monoclinic PdIn2F8 [P21/c] was studied in ML-r2SCAN and HSE06, where its ε_∞ equals 2.51.

monoclinic Ca12Hf10Ti3CO40 [P21/m] was studied in ML-r2SCANh, where its ε_∞ equals 4.10.

Within ML-r²SCAN, trigonal K3RbThIn2Cl12 [P-31c] is found to have an electronic contribution to the dielectric constant from r2SCAN of 2.70.

cubic KInS2 [Fd-3m] was studied in ML-r²SCAN, where its electronic contribution to the dielectric constant from r2SCAN equals 5.24.

monoclinic Na5Li15Co4Te4O8 [Cc] was studied in ML-r2SCAN and PBEsol+U, where its ε_∞ equals 5.52.

Within ML-HSE06, on the structure from r2SCAN, triclinic Cr8O21 [P-1] is found to have an ε_∞ of 3.84.

Within ML-HSE06, triclinic lithium carbonate [P1] is found to have an ε_∞ of 2.24.

Within ML-HSE06, Cs2K3Ti3Cu3TeSe9 [P1] is found to have an ε_∞ of 4.75.

rhombohedral bismuth sulfide [R-3m] was studied in ML-r²SCAN, where its ε_∞ equals 11.7.

rhombohedral Ba3Sb2Te2S4 [R-3m] was studied in ML-HSE06, where its ε_∞ equals 9.1.

Within ML-r²SCAN, monoclinic Ba2Ag2ZrO5 [C2/m] is found to have an ε_∞ of 4.74.

orthorhombic Ca2In2SbWN7 [Pmn21] was studied in ML-r²SCAN, where its electronic contribution to the dielectric constant from r2SCAN equals 5.67.